Estimates for ideal, clean interfaces

Calculations on Sr<sub>2</sub>NBr(0001) on a LaSF(001) substrate with surrogate r²SCAN+rVV10 yield an interfacial work of separation of 0.34 J/m².
Calculations on BaNb<sub>4</sub>O<sub>6</sub>(001) on a CoSi(100) substrate with surrogate r²SCAN+rVV10 yield an interfacial work of separation of 2.14 J/m².
With surrogate r²SCAN+rVV10, we obtain for VTc(111) on a NiSi<sub>2</sub>(111) substrate an interfacial work of separation of 4.33 J/m².
Calculations on I4/mmm Ba3In2O6(001) on Fm-3m CaS(100) with surrogate r²SCAN+rVV10 yield an interfacial work of separation of 1.26 J/m².